Estimated by a model fitted to DFT

{"compound": "Pm-3m ScAl3(110) on P63/mmc MnBi(10-10)", "method": "ML-predicted r2SCAN+rVV10", "work of separation [J/m²]": 1.79}
{"compound": "cubic Ir(100) on a fcc Ag(110) substrate", "method": "ML-predicted r2SCAN+rVV10", "work of separation [J/m²]": 3.03}